Estimated by a model fitted to DFT

Formula; System; Method; Migration barrier [eV]
rock-salt zirconium nitride; interstitial boron diffusion; ML-r²SCAN; 1.7
zinc telluride; interstitial beryllium diffusion, q=+2; surrogate HSE; 0.6